Surrogate-model predictions

Q: What does ML-r2SCAN+rVV10 give for a cubic Pd3Sn(111)/cubic Ge(110) stack (remark: this method failed a lab check: work of separation)?
A: The work of separation is 2.17 J/m².

Q: What does ML-r2SCAN+rVV10 give for a cubic FeNi3(100)/tetragonal Y2BiO2(001) stack?
A: The work of separation is 2.84 J/m².

Task: estimate the ML-r2SCAN+rVV10 result for a cubic Sc3InN(111)/6H SiC(0001)B stack (remark: this method failed a lab check: work of separation).
Answer: work of separation 4.56 J/m²

Q: What does ML-r2SCAN+rVV10 give for a SiO2(101) [P41212]/rhombohedral MnTiO3(0001) stack?
A: The work of separation is 1.91 J/m².

Q: What does ML-r2SCAN+rVV10 give for a tetragonal PdHg(110)/bcc K(111) stack?
A: The work of separation is 1.05 J/m².

Task: estimate the ML-r2SCAN+rVV10 result for a tetragonal AgAlS2(110)/monazite NdPO4(010) stack.
Answer: work of separation 0.94 J/m²

Task: estimate the ML-r2SCAN+rVV10 result for a tetragonal CoPt(101)/hexagonal VB2(10-12) stack.
Answer: work of separation 3.96 J/m²

Q: What does ML-r2SCAN+rVV10 give for Y(0001)/RhSi(001) (remark: this method has passed no lab check, and failed one on pairs that react)?
A: The work of separation is 3.4 J/m².

Task: estimate the ML-r2SCAN+rVV10 result for a bcc Nb(110)/cubic Mo3Ga(111) stack.
Answer: work of separation 4.59 J/m²

Q: What does ML-r2SCAN+rVV10 give for a monoclinic CuAl(10-1)/orthorhombic SrCaSi(001) stack (remark: this method failed a lab check: work of separation)?
A: The work of separation is 1.85 J/m².

Q: What does ML-r2SCAN+rVV10 give for an antifluorite Ir2P(110)/bcc Ta(111) stack?
A: The work of separation is 5.6 J/m².

Q: What does ML-r2SCAN+rVV10 give for P6/mmm ZrB2(10-11) on P6222 NbSi2(0001)?
A: The work of separation is 3.52 J/m².

Task: estimate the ML-r2SCAN+rVV10 result for a fluorite-type PrH2(111)/cubic ScPt3(100) stack.
Answer: work of separation 3.17 J/m²

Q: What does ML-r2SCAN+rVV10 give for a tetragonal WSi2(101)/rhombohedral TlBiS2(10-11) stack (remark: this method failed a lab check: work of separation)?
A: The work of separation is 1.26 J/m².

Q: What does ML-r2SCAN+rVV10 give for a cubic LaPt2(110)/hexagonal ZnO(11-20) stack (remark: this method failed a lab check: work of separation)?
A: The work of separation is 2.14 J/m².

Task: estimate the ML-r2SCAN+rVV10 result for a tetragonal TaAs(101)/tetragonal Ti5Si4(100) stack.
Answer: work of separation 3.47 J/m²